| compound | space group | theory | mean sound velocity vm [km s⁻¹] |
|---|---|---|---|
| In3 Rh1 Sc2 | No. 166 | ML-r2SCAN | 2.8 |
| Bi7 Si2 Sr3 | No. 166 | ML-r2SCAN | 1.3 |
| Al6 Hf1 Sc1 | No. 123 | ML-r2SCAN | 4.4 |
| Al1 Nd1 O7 Si2 | No. 14 | ML-r2SCAN | 4.7 |
| F5 O3 Sn1 W1 Zn1 | No. 2 | ML-r2SCAN | 2.5 |
| Au1 Ba1 Zn2 | No. 160 | ML-r2SCAN | 1.7 |
| AcYAsTe | Pm | ML-r2SCAN+rVV10 | 2.6 |
| Ga1 Mo6 | No. 166 | ML-r2SCAN | 3.7 |
| C24H24CoN6O4 | P-1 | ML-r2SCAN+rVV10 | 2.4 |
| Ba2 Sn3 | No. 139 | ML-r2SCAN | 2.0 |
| Ca1 Co4 Li1 P4 | No. 123 | ML-r2SCAN | 4.5 |
| ErVO4 | I41/amd | ML-r2SCAN+U | 3.4 |
| As4 Sc2 Th1 | No. 12 | ML-r2SCAN | 3.0 |
| Ca2SmYBiP3 | Immm | ML-r2SCAN | 3.1 |
| In5 N1 W4 | No. 123 | ML-r2SCAN | 2.4 |
| Y2Co3Si7Ni2 | P3m1 | ML-r2SCAN | 4.3 |